compound & space group & functional & bulk elastic modulus [GPa] \\
\hline
CaAu₂Al₄Ti & P4/nmm & ML-r²SCAN & 94 \\
ZnSn₁₅Te₁₆ & R3m & ML-r²SCAN+rVV10 & 36 \\
TaNb₂Zn & I4̄2d & ML-r²SCAN & 167 \\
La₁₂Gd₃Te₄S₁₁ & C2/m & ML-r²SCAN+rVV10 & 74 \\